Surrogate-model predictions

compound; functional; remark; result
Au(001)/HfSi(111) interface; estimated r2SCAN+rVV10; this method has passed no lab check, and failed one on pairs that react; work of separation (WoS) 3 J/m^2
Cr(100) (Im-3m)/Pb2ZrTiO6(110) (I4mm) [perovskite (100)]; estimated r2SCAN+rVV10; this method failed a lab check: work of separation; work of interfacial separation 2.3 J/m^2
Pm-3m NbIr3(110) on R-3m SrCN2(01-12); estimated r2SCAN+rVV10; this method failed a lab check: work of separation; work of interfacial separation 1.9 J/m^2
Cd(10-10) (P63/mmc)/ZrO2(111) (Fm-3m); estimated r2SCAN+rVV10; this method failed a lab check: work of separation; work of interfacial separation 0.5 J/m^2